Machine-learning estimates (not first-principles results)

According to ML-r²SCAN, a pair of C_Sc and Sc_C antisite defects in Y2Hf12Sc2Ge4C (space group I4/mmm) (charge: 0) has a formation energy of a close antisite pair of 4.71 eV. According to ML-r²SCAN, Nb and Rh on each other's sites in Nb4Ga2Ir5Rh5 (space group C2) (charge: 0) has a formation energy of a close antisite pair of 1.21 eV. According to ML-r²SCAN, Cr and C on each other's sites in Pr2Cr2C3 (space group C2/m) (charge: 0) has a formation energy of a close antisite pair of 3.31 eV. At the ML-r²SCAN level, a pair of K_Hf and Hf_K antisite defects in K4Na8Hf6Rh2N (space group Pm) (charge: 0) shows a formation energy of a close antisite pair of 1.55 eV. At the ML-r²SCAN level, a pair of Zn_Fe and Fe_Zn antisite defects in FeZn3 (space group Pm-3m) (charge: 0) shows a formation energy of a close antisite pair of 0.52 eV. According to ML-r²SCAN, a pair of Cd_S and S_Cd antisite defects in Cd4OS3 (space group P-43m) (charge: 0) has a formation energy of a close antisite pair of 3.60 eV. At the ML-r²SCAN level, a pair of Pb_Sn and Sn_Pb antisite defects in Pb3Sn (space group P-4m2) (charge: 0) shows a formation energy of a close antisite pair of -0.05 eV. At the ML-r²SCAN level, a pair of La_Te and Te_La antisite defects in LaAgOTe (space group P4/nmm) (charge: 0) shows a formation energy of a close antisite pair of 8.40 eV. At the ML-r²SCAN+U level, a pair of Cr_Sc and Sc_Cr antisite defects in Sc2Cr2TiO8 (space group C2/m) (charge: 0) shows a formation energy of a close antisite pair of 0.83 eV. According to ML-r²SCAN, a pair of Ca_Be and Be_Ca antisite defects in CaBe(SeO3)2 (space group P21/c) (charge: 0) has a formation energy of a close antisite pair of 2.31 eV. According to ML-r²SCAN+rVV10, a pair of La_Sr and Sr_La antisite defects in SrLaAgSe2S (space group Cmcm) (charge: 0) has a formation energy of a close antisite pair of 0.43 eV. According to ML-r²SCAN+U, a pair of As_Fe and Fe_As antisite defects in Fe2O(AsO4) (space group C2/c) (charge: 0) has a formation energy of a close antisite pair of 1.94 eV. At the ML-r²SCAN+rVV10 level, P and O on each other's sites in C8H8CdP6O2 (space group P21/c) (charge: 0) shows a formation energy of a close antisite pair of 3.04 eV. At the ML-r²SCAN level, P and S on each other's sites in InPS (space group Pnma) (charge: 0) shows a formation energy of a close antisite pair of 1.17 eV. According to ML-r²SCAN+U, a pair of Y_P and P_Y antisite defects in YP5O14 (space group P1) (charge: 0) has a formation energy of a close antisite pair of 4.15 eV. According to ML-r²SCAN, a pair of Ni_Ca and Ca_Ni antisite defects in CaNi3 (space group P63/mmc) (charge: 0) has a formation energy of a close antisite pair of 2.99 eV. At the ML-r²SCAN level, Bi and Zn on each other's sites in BiZn2O2(PO4) (space group Cmcm) (charge: 0) shows a formation energy of a close antisite pair of 1.84 eV. At the ML-r²SCAN level, a pair of Pd_Sb and Sb_Pd antisite defects in Pd3Sb (space group Pmmn) (charge: 0) shows a formation energy of a close antisite pair of 1.96 eV. According to ML-r²SCAN, a pair of Al_Ge and Ge_Al antisite defects in Al2GeO5 (space group P-1) (charge: 0) has a formation energy of a close antisite pair of 0.96 eV. At the ML-r²SCAN level, a pair of As_Co and Co_As antisite defects in marcasite-type CoAs2 (charge: 0) shows a formation energy of a close antisite pair of 4.42 eV. According to ML-r²SCAN+U, a pair of Fe_Mg and Mg_Fe antisite defects in MgFe2(TiO4)2 (space group P1) (charge: 0) has a formation energy of a close antisite pair of 0.15 eV. At the ML-r²SCAN+rVV10 level, a pair of Ga_Hg and Hg_Ga antisite defects in HgGa4P4Se (space group R3m) (charge: 0) shows a formation energy of a close antisite pair of 0.14 eV. At the ML-r²SCAN level, In and Pt on each other's sites in Pt5InP (space group P4/mmm) (charge: 0) shows a formation energy of a close antisite pair of 2.70 eV. According to ML-r²SCAN+rVV10, a pair of Te_Y and Y_Te antisite defects in YBa6Te8 (space group P4mm) (charge: 0) has a formation energy of a close antisite pair of 3.72 eV.